# A fitted model's guesses for known or invented materials

[ML-r2SCAN+rVV10] CsNaHgCl4 in P21/m, no. 11: electron DOS effective mass = 0.62 m₀
[ML-r2SCAN meta-GGA] CuHgSeBr in Pbam: electron DOS effective mass = 0.263 m₀
[ML-r2SCAN meta-GGA] Ra2Pd(OH)6 in P21/c, no. 14: electron DOS effective mass = 8.2 m₀
[ML-r2SCAN+rVV10] C11H18Cl3Cu2NbO2 in P-1: electron DOS effective mass = 14.5 m₀
[ML-r2SCAN meta-GGA] yttrium fluoroselenide (YSeF) in P4/nmm, no. 129: electron DOS effective mass = 0.48 m₀
[ML-r2SCAN+rVV10] Hg3TeO4 in P1, no. 1: electron DOS effective mass = 1.08 m₀
[ML-r2SCAN meta-GGA] Er2O2Te in P-3m1: electron DOS effective mass = 1.15 m₀
[ML-r2SCAN meta-GGA] KTaAl2O6 in Pmn21, no. 31: electron DOS effective mass = 2.11 m₀
[ML-r2SCAN+U] Li2Ni6O7 in R-3m, no. 166: electron DOS effective mass = 2.9 m₀
[ML-r2SCAN meta-GGA] BaSrH8N4 in P312, no. 149: electron DOS effective mass = 0.47 m₀
[ML-r2SCAN meta-GGA] Na2Mg3PaS6 in C2/m, no. 12: electron DOS effective mass = 5.8 m₀
[ML-r2SCAN meta-GGA] phosgenite (lead chlorocarbonate): electron DOS effective mass = 0.86 m₀